Properties predicted by machine learning for possibly hypothetical materials (not simulated directly)

ML-r2SCAN shifted to the HSE06 gap run on Na4Al3Si3O12Cl (P-43n) finished: limiting efficiency of a 0.5-micrometre-thick solar cell based on the direct absorption spectrum = 0.0 %
ML-r2SCAN shifted to the HSE06 gap run on Sr2Cu2CoO2S2 (I4/mmm) finished: limiting efficiency of a 0.5-micrometre-thick solar cell based on the direct absorption spectrum = 9.7 %
ML-r2SCAN+rVV10 shifted to the HSE06 gap run on CdIn4Sb4Se (R3m) finished: limiting efficiency of a 0.5-micrometre-thick solar cell based on the direct absorption spectrum = 10.0 %
ML-r2SCAN shifted to the HSE06 gap run on RbWHP2O9 (P2_1/c) finished: limiting efficiency of a 0.5-micrometre-thick solar cell based on the direct absorption spectrum = 0.0 %
ML-r2SCAN+rVV10 shifted to the HSE06 gap run on CsPuGeSe3 (P2_1/m) finished: limiting efficiency of a 0.5-micrometre-thick solar cell based on the direct absorption spectrum = 25.2 %
ML-r2SCAN shifted to the HSE06 gap run on LuBO3 (P-62c) finished: limiting efficiency of a 0.5-micrometre-thick solar cell based on the direct absorption spectrum = 0.1 %
ML-r2SCAN+rVV10 shifted to the HSE06 gap run on C22F36AlBr6O12 (P-1) finished: limiting efficiency of a 0.5-micrometre-thick solar cell based on the direct absorption spectrum = 8.0 %
ML-r2SCAN+U shifted to the HSE06 gap run on Zr2Cr(PO4)3 (C2/c) finished: limiting efficiency of a 0.5-micrometre-thick solar cell based on the direct absorption spectrum = 1.7 %
ML-r2SCAN+rVV10 shifted to the HSE06 gap run on GdMgPbI (R-3m) finished: limiting efficiency of a 0.5-micrometre-thick solar cell based on the direct absorption spectrum = 15.1 %
ML-r2SCAN+rVV10 shifted to the HSE06 gap run on K2CaTiTe4 (I-42m) finished: limiting efficiency of a 0.5-micrometre-thick solar cell based on the direct absorption spectrum = 21.8 %
ML-r2SCAN+rVV10 shifted to the HSE06 gap run on C8H9BrO2 (Pnma) finished: limiting efficiency of a 0.5-micrometre-thick solar cell based on the direct absorption spectrum = 0.0 %
ML-r2SCAN shifted to the HSE06 gap run on BaSrMgWO6 (F-43m) finished: limiting efficiency of a 0.5-micrometre-thick solar cell based on the direct absorption spectrum = 0.0 %